Machine-learning estimates, not calculations

Calculations on a V₃B₂(110)/NbAu₂(10-10) junction with ML-estimated r²SCAN+rVV10 yield a separation work of 5.05 J m-2.